At the ML-HSE06+SOC level, the junction between Ga0.375In0.625As and Ga0.25Al0.75As on InP(001) (remark: this method failed a lab check) shows an electron barrier from the first layer into the second of 0.8 eV.

At the ML-r²SCAN level, rhombohedral Ni8Ca3La in No. 160 shows a plasma frequency of 2.8 eV.

According to ML-r²SCAN, the (10-14) surface of Ag2RhZn3 in R-3m has a surface energy of 1.3 J/m2.

According to ML-r²SCAN+rVV10 with HSE06 band edges, monoclinic BiO2(100) covered by cubic Na2O(111) has a valence offset (film less substrate) of 0.9 eV.

According to ML-r²SCAN+rVV10, the Zr(10-10)–monolayer MoSe2 interface has a unrelaxed work of separation of 2.3 J/m².

According to ML-r²SCAN, cubic HgLaPtTi in No. 216 has a bulk modulus of 99 GPa.

At the ML model of a dielectric-dependent hybrid+SOC level, KTaO3/PbZrO3 on LaScO3(001) (remark: this method failed a lab check) shows a hole barrier from the first layer into the second of -0.8 eV.

According to an ML model of a dielectric-dependent hybrid+SOC, the junction between Bi0.5La0.5ScO3 and Y0.5La0.5ScO3 on BaTi0.25Ge0.75O3(001) (remark: this method failed a lab check) has a hole barrier from the first layer into the second of 0.9 eV.

At the ML-r²SCAN level, the (10-12) surface plane of trigonal Ti2Al2PbO8 in No. 147 shows an ionization potential of 6.9 eV.

At the ML-r²SCAN+rVV10 level, SiBTeAlON glass (17.6 at.% Si, 8 at.% B, 7.6 at.% Te, 6.8 at.% Al, 34.8 at.% O and 25.2 at.% N) (remark: a learned potential made the glass) shows a density of 3.3 g/cm³.

According to ML-r²SCAN with HSE06 band edges, TiAl2 on top of F-terminated diamond(110) (remark: this method failed a lab check) has an electron barrier of 0.9 eV.

At the ML-r²SCAN on a learned potential's paths level, vacancy-mediated Cu self-diffusion in tetragonal SnCdCu2S4 in No. 121 (ion charge: 1, path: the easiest) shows a migration barrier of 1.1 eV.

At the ML-r²SCAN+rVV10 with HSE06 band edges level, Ta(110) on Mg2SiO4(100) (olivine structure) shows an electron barrier of 2.5 eV.

At the ML-r²SCAN+U level, triclinic Ni12Ta4SeOF22 in No. 1 shows a predicted band gap of 0.7 eV.

At the ML-r²SCAN+rVV10 level, tantalum titanium barium oxide glass (Ti/(Ta+Ti+Ba) = 0.35, Ba/(Ta+Ti+Ba) = 0.15) (remark: a learned potential made the glass) shows a Young's modulus of 86 GPa.

At the ML-r²SCAN level, monoclinic AgBaPO4 in No. 14 shows a shear modulus of 22 GPa.